Machine-learning estimates, not calculations

| Formula | Theory | Remark | Work of separation [J/m²] |
|---|---|---|---|
| Ir(100) with a SrNbO₃(100) overlayer | ML-estimated r2SCAN+rVV10 | - | 3.8 |
| Cmcm ZrSi2(021) on Fm-3m CoSi2(110) | ML-estimated r2SCAN+rVV10 | - | 2.9 |
| BeS(111)A with a Hf₃Al₃C₅(0001) overlayer | ML-estimated r2SCAN+rVV10 | this method failed a lab check: work of separation | 2.4 |
| CuGaS₂(110) with a Bi(0001) overlayer | ML-estimated r2SCAN+rVV10 | this method failed a lab check: work of separation | 0.4 |
| V₂C(010) with a WC(112̄0) overlayer | ML-estimated r2SCAN+rVV10 | - | 6 |
| Pnma SnSe(100) on F-43m AgI(111)B | ML-estimated r2SCAN+rVV10 | - | 0.4 |
| MgAl₂O₄(110) with a Sr₂Nb₂O₇(010) overlayer | ML-estimated r2SCAN+rVV10 | - | 1.2 |
| Si₃Ge(110) [diamond structure (100)] with a MgAu(110) overlayer | ML-estimated r2SCAN+rVV10 | this method failed a lab check: work of separation | 1.7 |
| Fm-3m ScAs(100) on Pnma Sr2Sn(001) | ML-estimated r2SCAN+rVV10 | this method failed a lab check: work of separation | 0.8 |
| LiF(100) with a Tc(101̄1) overlayer | ML-estimated r2SCAN+rVV10 | this method failed a lab check: work of separation | 0.5 |
| LiOH(001) with an AlF₃(011̄2) overlayer | ML-estimated r2SCAN+rVV10 | - | 0.2 |
| Nb₄O₅(100) with a Mo₃Ga(110) overlayer | ML-estimated r2SCAN+rVV10 | - | 4 |